* Ba₂In₂AgAu₃Se₈(001) surface (P1̄, No. 2): ML-r2SCAN+rVV10 E_surf 0.43 J m⁻²
* SnTi3 (P63/mmc), (10-10) surface: ML-r2SCAN E_surf 1.53 J m⁻²